# Estimates from a network trained on simulations

Ca3La3Ge3Bi3Rh2 (C2/m) was studied in ML-r2SCAN, where its interband ε$_{2}$ at 1 eV equals 17.2.
Within ML-r2SCAN, PdCuAl$_{2}$ (P4/mmm, No. 123) is found to have an interband ε$_{2}$ at 1 eV of 8.1.
Within ML-r2SCAN, Mg$_{4}$In$_{2}$Ga$_{3}$Ru (Immm, No. 71) is found to have an interband ε$_{2}$ at 1 eV of 40.3.
Within ML-r2SCAN, BaHg6 (Pnma) is found to have an interband ε$_{2}$ at 1 eV of 32.8.
Pt$_{3}$ZnGa$_{3}$ (R$\bar{3}$m, No. 166) was studied in ML-r2SCAN, where its interband ε$_{2}$ at 1 eV equals 30.4.
Sc$_{2}$NbReIr$_{3}$Br (R$\bar{3}$m, No. 166) was studied in ML-r2SCAN, where its interband ε$_{2}$ at 1 eV equals 16.4.
Within ML-r2SCAN, LaZrMn$_{5}$Si$_{2}$B$_{2}$ (I4$_{1}$/a, No. 88) is found to have an interband ε$_{2}$ at 1 eV of 31.0.
Mg$_{2}$Au$_{3}$In$_{6}$ (P$\bar{6}$2m, No. 189) was studied in ML-r2SCAN, where its interband ε$_{2}$ at 1 eV equals 71.
Cu$_{5}$SnP (P4/mmm, No. 123) was studied in ML-r2SCAN, where its interband ε$_{2}$ at 1 eV equals 17.4.
RhIr$_{2}$Sn$_{4}$ (R$\bar{3}$m, No. 166) was studied in ML-r2SCAN, where its interband ε$_{2}$ at 1 eV equals 24.7.
Within ML-r2SCAN, ordered Ti$_{0.25}$Zr$_{0.75}$ (I4/mmm, No. 139) is found to have an interband ε$_{2}$ at 1 eV of 43.4.
Within ML-r2SCAN, Ti3Ni2B (Cmmm) is found to have an interband ε$_{2}$ at 1 eV of 33.5.